According to ML-r2SCAN with HSE06's shift, amorphous W0.58Y0.42Ox (remark: a learned potential made the glass; this method failed a lab check) has a refractive index n at λ = 633 nm of 1.934.
At the ML-r2SCAN with HSE06's shift level, amorphous gallium tin indium oxide (Ga0.39Sn0.33In0.28O1.665) (remark: a learned potential made the glass; this method failed a lab check) shows a refractive index n at λ = 633 nm of 2.028.